{"compound": "(110)-oriented In4S4Sn surface", "space_group": "Pa-3", "system": "from the bulk band edges", "method": "ML-hybrid DFT (HSE06)", "electron affinity [eV]": 4.14}
{"compound": "(001)-oriented LaO4Tl5 surface", "space_group": "P21/c", "system": "from the bulk band edges", "method": "ML-hybrid DFT (HSE06)", "electron affinity [eV]": 2.88}
{"compound": "(001)-oriented In2O6Zn3 surface", "space_group": "P21/m", "system": "from the bulk band edges", "method": "ML-DFT (r2SCAN)", "electron affinity [eV]": 5.19}
{"compound": "(010)-oriented cadmium metatantalate surface", "space_group": "Pnma", "system": "from the bulk band edges", "method": "ML-DFT (r2SCAN)", "electron affinity [eV]": 3.57}
{"compound": "MoPO4·H2O", "space_group": "C2/c", "system": "(11-3) surface, from the bulk band edges", "method": "ML-hybrid DFT (HSE06)", "electron affinity [eV]": 3.74}
{"compound": "(11-2)-oriented F5TiY surface", "space_group": "C2/c", "system": "from the bulk band edges", "method": "ML-r2SCAN+U", "electron affinity [eV]": 2.72}
{"compound": "Na5NBr2", "space_group": "Immm", "system": "(100) surface, from the bulk band edges", "method": "ML-DFT (r2SCAN)", "electron affinity [eV]": 1.90}
{"compound": "(33-1)-oriented CdMg2Se3 surface", "space_group": "Cc", "system": "from the bulk band edges", "method": "ML-hybrid DFT (HSE06)", "electron affinity [eV]": 3.81}
{"compound": "Zn3GaCu2SnBS8", "space_group": "P21", "system": "(102) surface, from the bulk band edges", "method": "ML-hybrid DFT (HSE06)", "electron affinity [eV]": 3.43}
{"compound": "(1-10)-oriented F4MnSb surface", "space_group": "P-1", "system": "from the bulk band edges", "method": "ML-hybrid DFT (HSE06)", "electron affinity [eV]": 3.04}
{"compound": "CdBe4Se5", "space_group": "I-4m2", "system": "(100) surface, from the bulk band edges", "method": "ML-hybrid DFT (HSE06)", "electron affinity [eV]": 2.85}
{"compound": "(100)-oriented Cd2Se5Zn3 surface", "space_group": "I-4m2", "system": "from the bulk band edges", "method": "ML-r2SCAN+rVV10", "electron affinity [eV]": 4.49}
{"compound": "(100)-oriented CsC4O3N2H4Br surface", "space_group": "P21/c", "system": "from the bulk band edges", "method": "ML-hybrid DFT (HSE06)", "electron affinity [eV]": 2.19}
{"compound": "BaCd2As2", "space_group": "P-3m1", "system": "(0001) surface, from the bulk band edges", "method": "ML-r2SCAN+rVV10", "electron affinity [eV]": 3.68}
{"compound": "(001)-oriented MoO36S11 surface", "space_group": "Pmmm", "system": "from the bulk band edges", "method": "ML-hybrid DFT (HSE06)", "electron affinity [eV]": 6.95}
{"compound": "(105)-oriented BaHg2Se3 surface", "space_group": "Immm", "system": "from the bulk band edges", "method": "ML-r2SCAN+rVV10", "electron affinity [eV]": 4.23}
{"compound": "(114)-oriented AgIn3O2P2 surface", "space_group": "P-4m2", "system": "from the bulk band edges", "method": "ML-hybrid DFT (HSE06)", "electron affinity [eV]": 4.79}
{"compound": "(10-1)-oriented F6InWZn surface", "space_group": "C2", "system": "from the bulk band edges", "method": "ML-hybrid DFT (HSE06)", "electron affinity [eV]": 2.63}
{"compound": "(0001)-oriented boron monophosphide surface", "space_group": "P63mc", "system": "from the bulk band edges", "method": "ML-hybrid DFT (HSE06)", "electron affinity [eV]": 4.00}
{"compound": "(711)-oriented As2Cu2S10U surface", "space_group": "C2/m", "system": "from the bulk band edges", "method": "ML-DFT (r2SCAN)", "electron affinity [eV]": 5.33}
{"compound": "(010)-oriented AgCCd2S4 surface", "space_group": "Pmn21", "system": "from the bulk band edges", "method": "ML-hybrid DFT (HSE06)", "electron affinity [eV]": 4.08}
{"compound": "(101)-oriented dibarium stannate surface", "space_group": "I4/mmm", "system": "from the bulk band edges", "method": "ML-DFT (r2SCAN)", "electron affinity [eV]": 0.83}
{"compound": "(101)-oriented lithium vanadyl arsenate surface", "space_group": "Pnma", "system": "from the bulk band edges", "method": "ML-hybrid DFT (HSE06)", "electron affinity [eV]": 3.43}
{"compound": "(001)-oriented As3SbSn2Zn2 surface", "space_group": "C2", "system": "from the bulk band edges", "method": "ML-hybrid DFT (HSE06)", "electron affinity [eV]": 4.15}